Values estimated by a neural network for possibly hypothetical materials

When Zn on α-Ga2O3(0001) is calculated with ML-r2SCAN with HSE06 band edges (remark: this method failed a lab check), the electron barrier is 0.9 eV.
We ran ML-r2SCAN with HSE06 band edges on an Au₅Sn contact on β-Ga₂O₃ (010) (remark: this method failed a lab check) and found that its electron barrier is 1.0 eV.
When a Ti₂AlN contact on Ge (110) is calculated with ML-r2SCAN with HSE06 band edges (remark: this method failed a lab check), the electron barrier is 0.4 eV.
We ran ML-r2SCAN with HSE06 band edges on a PdSb contact on diamond (111) (remark: this method failed a lab check) and found that its electron barrier is 4.1 eV.
We ran ML-r2SCAN with HSE06 band edges on a CaAl₂ contact on GaAs (110) (remark: this method failed a lab check) and found that its electron barrier is 0.5 eV.
When a TiTe contact on Si (100), with O segregated at the interface is calculated with ML-r2SCAN with HSE06 band edges (remark: this method failed a lab check), the electron barrier is 0.4 eV.
We ran ML-r2SCAN with HSE06 band edges on a FeCo₂Ga contact on SiGe (110) (remark: this method failed a lab check) and found that its electron barrier is 0.6 eV.
When a CuAl contact on AlN (101̄0) is calculated with ML-r2SCAN with HSE06 band edges (remark: this method failed a lab check), the electron barrier is 2.6 eV.
We ran ML-r2SCAN with HSE06 band edges on a ZrNi₃ contact on AlN (0001̄) (remark: this method failed a lab check) and found that its electron barrier is 2.4 eV.
When Ni3Sn4 on diamond(110) is calculated with ML-r2SCAN with HSE06 band edges (remark: this method failed a lab check), the electron barrier is 4.2 eV.
When YRh on diamond(001) is calculated with ML-r2SCAN with HSE06 band edges (remark: this method failed a lab check), the electron barrier is 4.4 eV.
When a ZrRu₂ contact on AlAs (001) is calculated with ML-r2SCAN with HSE06 band edges (remark: this method failed a lab check), the electron barrier is 0.7 eV.
When LaIr5 on H-terminated diamond(001) is calculated with ML-r2SCAN with HSE06 band edges (remark: this method failed a lab check), the electron barrier is 3.7 eV.
When a Zr₂Ag contact on α-Ga₂O₃ (0001) is calculated with ML-r2SCAN with HSE06 band edges (remark: this method failed a lab check), the electron barrier is 0.0 eV.
When a VB contact on Si (100) is calculated with ML-r2SCAN with HSE06 band edges (remark: this method failed a lab check), the electron barrier is 0.5 eV.
When Pt3Sn on N-terminated diamond(001) is calculated with ML-r2SCAN with HSE06 band edges (remark: this method failed a lab check), the electron barrier is 3.3 eV.